Formula, Method, Remark, Density [g/cm^3]
Si0.55Zr0.45O1.556N0.296 glass, ML-r2SCAN+rVV10, a learned potential made the glass, 3.82